Surrogate-model predictions (not first-principles results):

When CsAg₂AlF₆ (space group R3̄) is calculated with ML-r2SCAN, the formation energy is -2.64 eV per atom.